Predictions of a model fitted to DFT for materials that may not exist:

When N replacing Sb in half-Heusler TmPtSb is calculated with ML-r²SCAN with HSE06 band edges (remark: further charges may be stable; 4f levels left out), the trap level E_t − E_v (0/-1) is 0.1 eV.